- Ba₃PbZr₂O₉ (P-3m1), (01-12) facet, from the bulk band edges: ML-HSE06 ionization potential (IP) 6.44 eV
- Zn₄TeO₇ (F-43m), (110) facet, from the bulk band edges: ML-HSE06 ionization potential (IP) 8.01 eV
- Bi₂TeO₂ (C2/m), (10-1) facet, from the bulk band edges: ML-HSE06 ionization potential (IP) 4.72 eV
- BaGe₂ (barium digermanide) (Pnma), (111) facet, from the bulk band edges: ML-HSE06 ionization potential (IP) 3.58 eV
- Fr₃VTeS₃ (R3m), (11-20) facet, from the bulk band edges: ML-r2SCAN ionization potential (IP) 3.75 eV
- KFeGaF6 (C2/c), (021) surface, from the bulk band edges: ML-HSE06 ionization potential (IP) 5.63 eV
- Hf₂N₂Te (I4/mmm), (001) facet, from the bulk band edges: ML-r2SCAN ionization potential (IP) 5.80 eV
- IrV3O9 (P-1), (01-1) surface, from the bulk band edges: ML-HSE06 ionization potential (IP) 7.48 eV
- AgSnPO₅ (C2/c), (010) facet, from the bulk band edges: ML-HSE06 ionization potential (IP) 7.76 eV
- CuAu-type copper gallium diselenide, (112) facet, from the bulk band edges: ML-HSE06 ionization potential (IP) 5.50 eV
- Ag₂MgCr₂O₈ (Amm2), (001) facet, from the bulk band edges: ML-HSE06 ionization potential (IP) 7.48 eV
- Na₃TlO₂ (Pnma), (100) facet, from the bulk band edges: ML-r2SCAN ionization potential (IP) 3.57 eV
- Sr₂BiTaO₆ (C2/m), (001) facet, from the bulk band edges: ML-r2SCAN ionization potential (IP) 3.42 eV
- KNaCaZnF6 (P2), (101) surface, from the bulk band edges: ML-HSE06 ionization potential (IP) 8.23 eV
- K₃TeI (Pm-3m), (210) facet, from the bulk band edges: ML-HSE06 ionization potential (IP) 4.20 eV
- ThMo₂O₈ (thorium molybdate) (P-3m1), (0001) facet, from the bulk band edges: ML-HSE06 ionization potential (IP) 9.91 eV
- Ca₃O₂S (P-3m1), (0001) facet, from the bulk band edges: ML-r2SCAN ionization potential (IP) 5.15 eV
- HfO₂ (hafnium oxide) (Pbca), (001) facet, from the bulk band edges: ML-HSE06 ionization potential (IP) 9.04 eV
- Rb2Tl3InCl6 (C2/m), (11-2) surface, from the bulk band edges: ML-HSE06 ionization potential (IP) 5.24 eV
- Ba₂Sc₂Se₅ (Cmc2₁), (110) facet, from the bulk band edges: ML-HSE06 ionization potential (IP) 5.32 eV
- SnGe₂Si (I-42d), (110) facet, from the bulk band edges: ML-HSE06 ionization potential (IP) 4.85 eV
- Li3Ca2US6 (C2/m), (310) surface, from the bulk band edges: ML-r2SCAN+rVV10 ionization potential (IP) 5.06 eV
- AlB₂P₃ (Cc), (20-1) facet, from the bulk band edges: ML-r2SCAN+rVV10 ionization potential (IP) 5.48 eV
- Cs2LiGdCl6 (Fm-3m), (110) surface, from the bulk band edges: ML-r2SCAN+rVV10 ionization potential (IP) 7.71 eV